Learned estimates of DFT results for real and hypothetical materials:

## Ir5AlAs6 (P-1), (001) face
ML-RPBE results
adsorption energy of H by RPBE: -0.29 eV

## Cu15Ga (P4/mmm), (102) surface
ML-DFT-r2SCAN results
adsorption energy of N by r2SCAN: 0.89 eV

## Bi2RhBa5 (Pbam), (100) face
ML-BEEF-vdW, on RPBE's structures results
adsorption energy of CO by BEEF-vdW: -1.40 eV

## LaCdSn7Sb7Rh7 (R3m), (0001) face
ML-RPBE results
adsorption energy of H by RPBE: -0.10 eV

## Al2PuSi2 (I4/mmm), (001) face
ML-RPBE results
adsorption energy of H by RPBE: -0.13 eV

## SrRuZn (P4/nmm), (101) surface
ML-RPBE results
adsorption energy of O by RPBE: -1.53 eV

## V4ZnGa9 (Cmmm), (010) surface
ML-RPBE results
adsorption energy of C by RPBE: 2.32 eV

## TiSc2N3 (I4/mmm), (001) face
an ML model of the study of adsorption in HSE06 (starting from r2SCAN's structures) results
adsorption energy of H by HSE06: 0.25 eV